Approximate values from a learned model for materials that may not exist

At the ML-r²SCAN+rVV10 level, amorphous (TeO2)0.75(Y2O3)0.095(Nb2O5)0.095(ZrO2)0.06 (remark: a learned potential made the glass) shows a density (d) of 5.29 g cm⁻³. According to ML-r²SCAN with HSE06 band edges, zinc oxide (000-1) with an YIr overlayer (remark: this method failed a lab check) has an n-type Schottky barrier of 0.05 eV. At the ML-RPBE level, a (110) slab of cubic Pb4GeAs3 in P-43m shows a DFT (RPBE) adsorption energy for H* of -0.02 eV. At the ML-DFT (r2SCAN) level, hexagonal Co2CaSn in P6_3/mmc shows an estimated E_gap of 0.00 eV.